crystal	symmetry	theory	effective mass of a hole (m*h) [m_0]
SrAg2FeV2O8	C2/c	ML-r2SCAN+U	8.2